Rough figures, taken from calculations and perturbed at random

La2O3 (P-3m1), Na interstitial carrying total charge +1, hexagonal; approximate HSE06; migration barrier (within the (0 0 1) plane): 1.16 eV
rock-salt TiN, Mo_Ti-V_Ti pair; approximate r2SCAN (remark: The test that the top is a first-order saddle didn't settle); hopping barrier for long-range diffusion (in all three dimensions): 4.1 eV
HfO2 (Pca21), Ru migration by the interstitial mechanism, polar orthorhombic, charge +1, unpaired electrons: 1; approximate r2SCAN; migration barrier (along [0 0 1]): 2.71 eV
diamond, vacancy-mediated Al_C (V_C partner) in the -2 charge state, unpaired electrons: 1; approximate r2SCAN (remark: The r2SCAN search in the smaller supercell gave a path whose top lies 0.2 eV above this path's highest saddle in that same cell); rate-limiting migration barrier (in all three dimensions): 7.4 eV
Si2N2O (Cmc21), 0 state of Zn on interstitial sites, orthorhombic; approximate r2SCAN; migration barrier (along [0 0 1]): 0.87 eV
TiSi2, Mn on the Ti site paired with a Ti vacancy, C54; approximate r2SCAN; migration barrier (along [0 1 1]): 4.1 eV
TiO2 (I41/amd), +4 state of interstitial Mo, anatase; approximate r2SCAN (remark: If the spin changes on the way, to 2 unpaired electrons, the barrier in r2SCAN could be as low as 1.45 eV; If the spin changes on the way, to 2 unpaired electrons, the barrier in HSE06 could be as low as 1.45 eV); activation energy for migration (in all three dimensions): 1.89 eV
BeO (P63mc), interstitially diffusing S carrying total charge +2, wurtzite; approximate r2SCAN; rate-limiting migration barrier (along [1 1 0]): 1.19 eV
GaN, Sc_Ga + V_Ga complex [-3], wurtzite; approximate HSE06; migration barrier (within the (0 0 1) plane): 2.34 eV
ZrO2 (P21/c), Pt migration by the interstitial mechanism, monoclinic, charge 0; approximate HSE06 (remark: The lowest form's or the saddle's largest moves, in the smaller cell and then in HSE06, add up to over 0.8 Å, so HSE06's value is less sure); diffusion barrier (within the (1 0 0) plane): 2.29 eV
BAs (F-43m), interstitial La diffusion, zinc-blende, charge +3; approximate r2SCAN (remark: r2SCAN's barrier changed by -0.31 eV from the smaller supercell to the larger, so it may not be converged in the cell's size; The final single points moved r2SCAN's barrier by +0.19 eV, so it depends on the k-points, or on which electronic state a run finds); diffusion barrier (in all three dimensions): 2.31 eV
zinc-blende CdTe, Au atom at an interstitial site, q = +1; approximate r2SCAN; activation energy for migration (in all three dimensions): 0.15 eV
bixbyite In2O3, He_int(0); approximate r2SCAN; activation energy for migration (in all three dimensions): 0.57 eV
W (Im-3m), F interstitial, bcc; approximate r2SCAN; activation energy for migration (in all three dimensions): 0.5 eV
TaN (P-6m2), Cr_Ta–V_Ta complex, WC-type; approximate r2SCAN; hopping barrier for long-range diffusion (within the (0 0 1) plane): 3.5 eV
MgO (Fm-3m), cobalt migration by the interstitial mechanism, rock-salt, charge +1, unpaired electrons: 2; approximate r2SCAN; migration barrier (in all three dimensions): 0.5 eV